At the ML-DFT (r2SCAN) level, a neutral zinc-site vacancy (V<sub>Zn</sub>) in GaInZn<sub>2</sub>As<sub>2</sub>Se<sub>2</sub> (P1) (μ_Zn at the Zn-rich limit) shows a ΔE<sub>f</sub> of 2.47 eV.